Estimates for ideal, clean interfaces

At the ML-r²SCAN+rVV10 level, a Mn₂Au (001)/Pt₂Si₃ (10-10) stack shows a work of separation of 3.07 J/m².
According to ML-r²SCAN+rVV10, a LaPb₃ (100)/CaTe (100) stack (remark: this method failed a lab check: work of separation) has a work of separation of 0.57 J/m².